Rough figures, taken from calculations and perturbed at random.

Evaluating the binding energy (positive if they attract) (between neutral defects) for Si on Y's site next to Zr on Y's site in cubic Y2O3 (Ia-3) with approximate HSE06 gives 1.3 eV.
Question: For a pair made of Ti on the Hf site and Sc on the Hf site in ferroelectric orthorhombic HfO2, what is the binding energy (positive if they attract) (between neutral defects) in approximate HSE06? Answer: -0.3 eV.
Note that the approximate HSE06 binding energy (positive if they attract) (between neutral defects) for La on Ca's site next to La on Ca's site in CaF2 (Fm-3m) is about 1.13 eV.
Evaluating the binding energy (positive if they attract) (between neutral defects) for a pair made of an interstitial H atom and Si on the Ge site in quartz-type GeO2 with approximate HSE06 gives about -0.2 eV.
The approximate HSE06 value of the binding energy (positive if they attract) (between neutral defects) for a pair made of an interstitial N atom and an interstitial H atom in 4H-SiC (remark: N_i can rearrange into a lower defect) is 3.92 eV.
For the binding energy (positive if they attract) (between neutral defects) of a pair made of Ti on the Ga site and Al on the Ga site in beta-Ga2O3 (C2/m), approximate HSE06 yields 0.05 eV.
We report the approximate HSE06 binding energy (positive if they attract) (between neutral defects) for a pair made of a missing In atom and Mg on the Zn site in InGaZnO4 (P2/m, atomically ordered alloy) (remark: the host may rearrange around Mg_Zn–v_In(0); Mg_Zn–v_In can rearrange into a lower defect; the host may rearrange around v_In(0)) as about 0.0 eV.
Approximate HSE06 binding energy (positive if they attract) (between neutral defects) for a pair made of La on the Zr site and Al on the Zr site in monoclinic ZrO2 (P21/c) (remark: the host may rearrange around Al_Zr–La_Zr(0)): about 2.14 eV.
As for Al on Si's site next to B on C's site in 4H-SiC (P63mc), the binding energy (positive if they attract) (between neutral defects) with approximate HSE06 comes out at about 1.2 eV.
The approximate HSE06 value of the binding energy (positive if they attract) (between neutral defects) for a pair made of Na on the Zn site and Ga on the Zn site in B4 ZnO (remark: a level of Na_Zn may be missing) is about 2.88 eV.
For C on N's site next to Si on Ga's site in wurtzite GaN (P63mc), the binding energy (positive if they attract) (between neutral defects) at the approximate HSE06 level of theory is about 3.30 eV.
[approximate HSE06] The binding energy (positive if they attract) (between neutral defects) for a pair made of a F self-interstitial and Y on the Ca site in fluorite CaF2 is 7.20 eV.
For a system consisting of a pair made of Sn on the Ge site and P on the Si site in zinc-blende Si0.5Ge0.5 (atomically ordered alloy) (remark: P_Si–Sn_Ge(+1) can rearrange into a lower defect; P_Si(+1) can rearrange into a lower defect; Sn_Ge(0) can rearrange into a lower defect), the approximate HSE06 binding energy (positive if they attract) (between neutral defects) is 0.41 eV.
